Crystal & Symmetry & System & Functional & Remark & (+/0) thermodynamic transition level above the valence band edge [eV] \\
\hline
LiGaGe & F-43m, #216 & Ge_i center & ML-DD-RSH-CAM & further charges may be stable & 0.25 \\
Ba3CdS4 & I-42m & interstitial Ba & ML-r2SCAN+rVV10 with HSE06 band edges & further charges may be stable & 2.81 \\
Ga2Al4O9 & C2/m, #12 & Si_Al center & ML-HSE06 & further charges may be stable & 5.58 \\
La3AlO6 & Cmc2_1, #36 & V_O center & ML-DD-RSH-CAM & further charges may be stable & 5.71 \\
RaZn2(AsO4)2 & P2_1/c, #14 & Li_Ra center & ML-DD-RSH-CAM & further charges may be stable & 1.63 \\
BaBi2B4O10 & P2_1/c, #14 & Pb_Bi center & ML-HSE06 & further charges may be stable & 0.84 \\
BN & Fm-3m, #225 & Zr_B center & ML-HSE06 & further charges may be stable & 3.81 \\
In2TeO6 & P321, #150 & O_i center & ML-HSE06 & further charges may be stable & 1.54 \\